Estimates for ideal, clean interfaces

Within estimated r²SCAN+rVV10, the PdTe (10-10) (P63/mmc)/YNi2 (110) (Fd-3m) interface is found to have a work of separation of 2.67 J/m².